Formula & Space group & Method & Mean imaginary part of the interband dielectric function from 800 to 2500 nm \\
\hline
CuAg$_{2}$Y & P4/mmm & ML-DFT (r2SCAN) & 30.5 \\